Crystal & Symmetry & System & Theory & Remark & Result \\
\hline
orthorhombic zinc metatitanate (ZnTiO$_{3}$) & Pna2$_{1}$, #33 & (110) slab & ML-PBEsol & - & surface energy σ 1.14 J m⁻² \\
cubic barium oxide (BaO) & Fm$\bar{3}$m, #225 & - & ML-HSE06 & - & high-frequency dielectric constant 3.74 \\
glassy La-Y-O (cation ratio La:Y = 58:42) & - & - & ML-r2SCAN+rVV10 & a learned potential made the glass & ρ 5.75 g/cm³ \\
rhombohedral InScTe$_{2}$ & R3m, #160 & - & ML-HSE06 & - & predicted energy band gap 0.06 eV \\
MgS0.4375Te0.5625/GaAs on In0.6875Al0.3125As(001) & - & - & ML-HSE06 + SOC & this method failed a lab check & valence-band edge of the first layer above that of the second layer -1.02 eV \\
monoclinic Nd(OH)$_{2}$F & P2$_{1}$/m, #11 & - & ML-r²SCAN & - & compression modulus 73 GPa \\
interface of Ga$_{0.125}$In$_{0.875}$P with Ga$_{0.5}$Al$_{0.5}$As$_{0.5}$Sb$_{0.5}$, strained to InP (001) & - & - & ML-HSE06 + SOC & this method failed a lab check & valence-band edge of the first layer above that of the second layer -0.57 eV \\
hexagonal FeNiAs & P$\bar{6}$2m, #189 & point defect V$_{Ni}^{0}$, under nickel-rich conditions & ML-r²SCAN & - & defect formation enthalpy ΔH$_{f}$ 0.18 eV \\